Estimates for ideal, clean interfaces

According to ML-r2SCAN+rVV10, a Ta4AlC3(0001)/TaO2(110) stack has a work of separation per unit area of 2.9 J/m2.

At the ML-r2SCAN+rVV10 level, P4/nmm BiOBr(001) on P63/mmc MoS2(0001) shows a work of separation per unit area of 0.3 J/m2.

According to ML-r2SCAN+rVV10, a Ni2In3(10-10)/ErMg(100) stack has a work of separation per unit area of 2.9 J/m2.

At the ML-r2SCAN+rVV10 level, a Co2B(110)/Sn(101) stack shows a work of separation per unit area of 3.3 J/m2.

At the ML-r2SCAN+rVV10 level, a K2O(111)/MgB4(100) stack shows a work of separation per unit area of 1.2 J/m2.

According to ML-r2SCAN+rVV10, a SrF2(111)/SmSI(0001) stack has a work of separation per unit area of 0.2 J/m2.

According to ML-r2SCAN+rVV10, a ThO2(111)/Hf2N2S(01-11) stack has a work of separation per unit area of 1.1 J/m2.

At the ML-r2SCAN+rVV10 level, a Zr3AlN(021)/cubic CdSe(100) stack (remark: this method failed a lab check: work of separation) shows a work of separation per unit area of 2.2 J/m2.

At the ML-r2SCAN+rVV10 level, a TaS3(10-2)/hexagonal NbN(10-12) stack shows a work of separation per unit area of 2.3 J/m2.

According to ML-r2SCAN+rVV10, P6/mmm LaGa2(10-12) on Pm-3m NdZn(110) has a work of separation per unit area of 2 J/m2.

According to ML-r2SCAN+rVV10, a HfMo2(110)/CuInS2(110) stack (remark: this method failed a lab check: work of separation) has a work of separation per unit area of 3.2 J/m2.

According to ML-r2SCAN+rVV10, a TbAs(100)/Y3Ge5(001) stack has a work of separation per unit area of 1.2 J/m2.

At the ML-r2SCAN+rVV10 level, a Cu6Sn5(001)/Nb(110) stack shows a work of separation per unit area of 3.1 J/m2.

According to ML-r2SCAN+rVV10, a TaNi3(100)/monoclinic HfO2(10-1) stack (remark: this method failed a lab check: work of separation) has a work of separation per unit area of 2.1 J/m2.

According to ML-r2SCAN+rVV10, a NiGe(001)/Na2HgO2(001) stack (remark: this method failed a lab check: work of separation) has a work of separation per unit area of 0.6 J/m2.

According to ML-r2SCAN+rVV10, a ScNbO4(11-1)/ScTaO4(11-1) stack has a work of separation per unit area of 2.5 J/m2.

At the ML-r2SCAN+rVV10 level, a ZnGa2Te4(100)/ZnTe(100) stack shows a work of separation per unit area of 0.7 J/m2.

According to ML-r2SCAN+rVV10, a Ni3P(110)/Gd2BiO2(103) stack has a work of separation per unit area of 1.5 J/m2.

According to ML-r2SCAN+rVV10, a Cu(100)/FePd(001) stack has a work of separation per unit area of 3.2 J/m2.

At the ML-r2SCAN+rVV10 level, R-3m LiPb(01-12) on I4/mcm Mo5Si3(110) shows a work of separation per unit area of 2 J/m2.

According to ML-r2SCAN+rVV10, a Sr(10-11)/NbC(100) stack has a work of separation per unit area of 1.5 J/m2.

At the ML-r2SCAN+rVV10 level, a NbC(100)/AuSn(0001) stack shows a work of separation per unit area of 1.6 J/m2.

At the ML-r2SCAN+rVV10 level, a Sb2TeSe2(0001)/AlF3(01-12) stack shows a work of separation per unit area of 0.2 J/m2.

At the ML-r2SCAN+rVV10 level, Pt(001) on ZrN(001) (rock salt structure) (remark: this method has passed no lab check, and failed one on pairs that react) shows an interface separation energy of 4 J/m2.